Rough figures, taken from calculations and perturbed at random.

[approximate r2SCAN] The lowest energy found relative to the nearest pair (charge 0, 3.64 Å apart) for a gallium–nitrogen defect pair (Ga(Mg)–N(O)) in B1 magnesia is about 0.94 eV.
Within the approximate r2SCAN approximation, the lowest energy found relative to the nearest pair (charge -1, 3.85 Å apart) for a lanthanum–zinc defect pair (La(Al)–Zn(Al)) in alpha-aluminium oxide takes the value -0.02 eV.
We consider a hafnium–vacancy defect pair (Hf(Zr)–v(O)) in monoclinic zirconium oxide (P21/c), for which the approximate r2SCAN lowest energy found relative to the nearest pair (charge +2, 4.81 Å apart) is 0.02 eV.
At the approximate r2SCAN level, the lowest energy found relative to the nearest pair (charge +1, 4.01 Å apart) for a phosphorus–silicon defect pair (P(Ge)–Si(Ge)) in germanium-I is -0.02 eV.
